Calculated results with some random noise added

Compound, System, Theory, Remark, Binding energy of the +1 complex [eV]
monoclinic HfO2, nearest-neighbor pair of substitutional Si on the Hf sublattice and In at a Hf site, approximate HSE06, the host may rearrange around In_Hf–Si_Hf(+1), 0.93